Estimates, from a fitted model

In contrast, Cl6 Sr1 has an ML-estimated incompressibility of 17.4 GPa.
In contrast, Au2O has an ML-estimated incompressibility of 81 GPa.
In contrast, Tl1.43Cu0.57Mn2O7 has an ML-estimated incompressibility of 183 GPa.
In contrast, Ba1 P12 Rh4 has an ML-estimated incompressibility of 168 GPa.
In contrast, Ba2 Cr1 O6 Re1 has an ML-estimated incompressibility of 154 GPa.
In contrast, EuNiSi3 has an ML-estimated incompressibility of 92 GPa.
In contrast, Hg1 In4 Na10 S12 has an ML-estimated incompressibility of 30.0 GPa.
In contrast, Al6 Ca1 has an ML-estimated incompressibility of 70 GPa.